{"formula": "scandium titanium oxide glass (Sc0.6Ti0.4O1.7)", "xc": "ML-r2SCAN with HSE06's shift", "remark": "a learned potential made the glass; this method failed a lab check", "estimated Tauc band gap [eV]": 4.4}
{"formula": "MgGa3Bi7", "sg": "P4/mmm", "xc": "ML-DFT-HSE06", "estimated bandgap [eV]": 0.0}